Machine-learning estimates, not calculations

When Cmcm NiB(010) on P-31m BaSb2O6(10-12) is calculated with surrogate r2SCAN+rVV10 (remark: this method failed a lab check: work of separation), the interfacial work of separation is 1.2 J m-2.

When monoclinic BaBiO3(10-1)/rock-salt NaI(110) is calculated with surrogate r2SCAN+rVV10, the interfacial work of separation is 0.6 J m-2.

We ran surrogate r2SCAN+rVV10 on body-centered tetragonal In(101)/trigonal Ag2F(01-11) and found that its interfacial work of separation is 1.3 J m-2.

We ran surrogate r2SCAN+rVV10 on L10 NbIr(110)/monoclinic HfS3(001) (remark: this method failed a lab check: work of separation) and found that its interfacial work of separation is 2 J m-2.